Estimated by a model fitted to DFT

{"compound": "Pm-3m SrTl (111)/Fm-3m Co2MnSi (111) stack", "method": "ML-estimated r²SCAN+rVV10", "work of separation [J/m²]": 2.5}
{"compound": "Fm-3m Pb (100)/Immm Li2PdO2 (001) stack", "method": "ML-estimated r²SCAN+rVV10", "remark": "this method failed a lab check: work of separation", "work of separation [J/m²]": 0.4}
{"compound": "I41/amd YPO4 (100)/R-3m NaYS2 (0001) stack", "method": "ML-estimated r²SCAN+rVV10", "work of separation [J/m²]": 0.4}
{"compound": "R3m MoS2(0001) on Pnma SrSnO3(001)", "method": "ML-estimated r²SCAN+rVV10", "work of separation [J/m²]": 0.4}
{"compound": "P6/mmm BaAg5(11-21) on Fm-3m InTe(110)", "method": "ML-estimated r²SCAN+rVV10", "work of separation [J/m²]": 1.2}
{"compound": "P4/mmm NbRu (101)/I4/mmm HfH2 (112) stack", "method": "ML-estimated r²SCAN+rVV10", "work of separation [J/m²]": 3}
{"compound": "Im-3m Fe (110)/I41md NbP (101) stack", "method": "ML-estimated r²SCAN+rVV10", "work of separation [J/m²]": 4.1}
{"compound": "R-3m Sb2Te2Se (0001)/C2/m AlNbO4 (110) stack", "method": "ML-estimated r²SCAN+rVV10", "work of separation [J/m²]": 0.3}
{"compound": "P-3m1 Ag2F(10-10) on F-43m CdTe(100)", "method": "ML-estimated r²SCAN+rVV10", "remark": "this method failed a lab check: work of separation", "work of separation [J/m²]": 0.9}
{"compound": "P63/mmc PdTe (10-11)/I4/mcm Co2B (211) stack", "method": "ML-estimated r²SCAN+rVV10", "work of separation [J/m²]": 2.6}
{"compound": "Cmcm ZrGe2 (010)/C2/m NbTe2 (10-1) stack", "method": "ML-estimated r²SCAN+rVV10", "work of separation [J/m²]": 1.3}
{"compound": "Pm-3m ZrRh3 (111)/P42/mnm ZnF2 (101) stack", "method": "ML-estimated r²SCAN+rVV10", "remark": "this method failed a lab check: work of separation", "work of separation [J/m²]": 1.5}
{"compound": "P42/nmc ZrO2 (001)/Pnnm FeSe2 (010) stack", "method": "ML-estimated r²SCAN+rVV10", "work of separation [J/m²]": 0.7}
{"compound": "Im-3m V (100)/R-3m KLuS2 (10-14) stack", "method": "ML-estimated r²SCAN+rVV10", "remark": "this method failed a lab check: work of separation", "work of separation [J/m²]": 1}
{"compound": "P63/mmc Hf (10-10)/R-3m RbLaO2 (0001) stack", "method": "ML-estimated r²SCAN+rVV10", "remark": "this method failed a lab check: work of separation", "work of separation [J/m²]": 0.3}
{"compound": "Fm-3m Au (100)/P213 CoSi (100) stack", "method": "ML-estimated r²SCAN+rVV10", "work of separation [J/m²]": 2.6}
{"compound": "P63/mmc TiSe(10-10) on F-43m AgI(110)", "method": "ML-estimated r²SCAN+rVV10", "remark": "this method failed a lab check: work of separation", "work of separation [J/m²]": 0.6}
{"compound": "Pmmn TaNi3 (010)/F-43m TmNiSb (110) stack", "method": "ML-estimated r²SCAN+rVV10", "remark": "this method failed a lab check: work of separation", "work of separation [J/m²]": 3.4}
{"compound": "Pt3Sn (111) on a RhSi (110) (FeSi type) substrate", "method": "ML-estimated r²SCAN+rVV10", "remark": "this method has passed no lab check, and failed one on pairs that react", "work of separation [J/m²]": 2.9}
{"compound": "Cmcm TaB (010)/P63/mmc Er (0001) stack", "method": "ML-estimated r²SCAN+rVV10", "work of separation [J/m²]": 4.1}
{"compound": "P42/mnm V8N (110)/Pm-3m RbAu (110) stack", "method": "ML-estimated r²SCAN+rVV10", "remark": "this method failed a lab check: work of separation", "work of separation [J/m²]": 1.7}
{"compound": "Fm-3m Ir(100) on Ibam SiSe2(010)", "method": "ML-estimated r²SCAN+rVV10", "remark": "this method failed a lab check: work of separation", "work of separation [J/m²]": 2.4}
{"compound": "Pm-3m YPd3 (111)/I-42d CuInSe2 (103) stack", "method": "ML-estimated r²SCAN+rVV10", "remark": "this method failed a lab check: work of separation", "work of separation [J/m²]": 2}
{"compound": "P63/mmc Ta2AlC (0001)/R-3c LaAlO3 (10-14) stack", "method": "ML-estimated r²SCAN+rVV10", "remark": "this method failed a lab check: work of separation", "work of separation [J/m²]": 2}